Machine-learning estimates, not calculations

Task: estimate the estimated r²SCAN+rVV10 result for a film of cubic ZrIr3(111) on orthorhombic FeSe2(001) (remark: this method failed a lab check: work of separation).
Answer: interface separation energy 2.86 J/m^2